# Predictions of a model fitted to DFT

We ran ML-r2SCAN on the (101̄) La₂CO₅ surface (P2₁/c) (from the bulk band edges) and found that its ionization energy is 6.05 eV.